Task: estimate the ML-HSE06 + SOC result for ZnO/In0.125Al0.625Ga0.25N on GaN(0001) (remark: this method failed a lab check).
Answer: barrier height for electrons going from ZnO to In₀.₁₂₅Al₀.₆₂₅Ga₀.₂₅N 0.71 eV

Task: estimate the ML-r²SCAN+U result for CaFe(PO₄)F₂ (No. 1) (at a temperature of 300 K).
Answer: monoisotopic lattice thermal conductivity 1.70 W m⁻¹ K⁻¹

Q: What does ML-RPBE give for the IrPt₃Sn₄ (011̄2) surface (No. 164)?
A: The energy of hydrogen adsorption with the revised Perdew–Burke–Ernzerhof (RPBE) functional is -0.35 eV.

Task: estimate the ML-r²SCAN+rVV10 result for the neutral Mo vacancy in Rb₄MoS₅ (No. 4) (Mo-rich limit).
Answer: energy of formation 4.45 eV

Q: What does ML-r²SCAN give for ScZr4N5 (Immm)?
A: The shear modulus of elasticity is 168 GPa.

Q: What does ML-r²SCAN with HSE06 band edges give for O-site Cl in Ca₂BiSbO₆ (No. 14) (defect formation energy minimized over growth conditions) (remark: further charges may be stable)?
A: The defect formation energy E^f for a mid-gap Fermi level is 2.43 eV.

Q: What does ML-HSE give for a Mo-on-Mg antisite defect in Mg₃Mo₂O₉ (No. 11) (remark: further charges may be stable)?
A: The (0/+) level relative to the valence band maximum is 4.37 eV.

Q: What does ML-HSE give for Ca₂GeB₂O₇ (No. 161)?
A: The electronic part of the relative permittivity (ε_el) is 2.90.

Task: estimate the ML-r²SCAN+rVV10 result for Cu(001) in contact with Ca-terminated CaZrO₃(010) (orthorhombic perovskite structure) (remark: this method failed a lab check).
Answer: interfacial cleavage energy 1.09 J/m^2

Q: What does ML-r²SCAN+rVV10 give for the neutral Ag vacancy in Ag₂ZnGeTe₄ (No. 82) (Ag-rich limit)?
A: The energy of formation is 0.28 eV.

Task: estimate the ML-r²SCAN with HSE06 band edges result for Se-site F in InSe (No. 58) (defect formation energy minimized over growth conditions) (remark: further charges may be stable).
Answer: defect formation energy E^f for a mid-gap Fermi level 0.66 eV

Task: estimate the ML model of a dielectric-dependent hybrid + SOC result for the junction between BaTiO₃ and LaIn₀.₅Sc₀.₅O₃ on BaSn₀.₅Ge₀.₅O₃(001) (remark: this method failed a lab check).
Answer: barrier height for holes going from BaTiO₃ to LaSc₀.₅In₀.₅O₃ 0.28 eV

Task: estimate the ML-BEEF-vdW, on RPBE's structures result for the NiIr₂Ga₃ (101) surface (No. 123).
Answer: BEEF-vdW adsorption energy of CO -1.69 eV

Q: What does ML-HSE06 + SOC give for the junction between Ga₀.₆₂₅In₀.₃₇₅P and GaAs on Si₀.₅Ge₀.₅(001) (remark: this method failed a lab check)?
A: The barrier height for electrons going from In₀.₃₇₅Ga₀.₆₂₅P to GaAs is -0.16 eV.

Q: What does ML-r²SCAN+rVV10 give for a HfW₂(100)/CdP₂(100) junction (remark: this method failed a lab check)?
A: The work of separation (WoS) is 3.31 J/m^2.

Task: estimate the ML-r²SCAN+rVV10 result for monolayer SnO on Ti(0001).
Answer: unrelaxed W_sep 1.74 J/m^2

Task: estimate the ML-r²SCAN result for Al₂Co₃Si₄Ni₂₇ (No. 146).
Answer: predicted E_gap 0.00 eV

Q: What does an ML model of a dielectric-dependent hybrid + SOC give for the junction between AgNbO₃ and KTaO₃ on SrTiO₃(001) (remark: this method failed a lab check)?
A: The barrier height for holes going from AgNbO₃ to KTaO₃ is 1.06 eV.

Q: What does ML-r²SCAN give for CoP4O11 (P21/c)?
A: The shear modulus of elasticity is 28.0 GPa.

Task: estimate the ML-r²SCAN result for the Ge–Co exchange defect in La₂Co₃Ge₅ (No. 72) (charge: 0).
Answer: close anti-site pair energy 1.26 eV

Q: What does ML-r²SCAN+rVV10 give for a Pt(111)/TiO₂(101) [I4₁/amd] junction (remark: this method failed a lab check)?
A: The work of separation (WoS) is 0.91 J/m^2.

Task: estimate the ML-r²SCAN+rVV10 with HSE06 band edges result for the PrPt₂(110)/NaMgF₃(001) contact (remark: this method failed a lab check; 4f levels left out).
Answer: n-SBH 2.76 eV

Task: estimate the ML-r²SCAN with HSE06 band edges result for Bi-site Mn in tetragonal β-Bi₂O₃ (defect formation energy minimized over growth conditions) (remark: further charges may be stable).
Answer: defect formation energy E^f for a mid-gap Fermi level 1.07 eV

Task: estimate the ML-r²SCAN+rVV10 with HSE06 band edges result for the S vacancy in ZnBeS₂ (No. 8) (defect formation energy minimized over growth conditions) (remark: further charges may be stable).
Answer: defect formation energy E^f for a mid-gap Fermi level 2.04 eV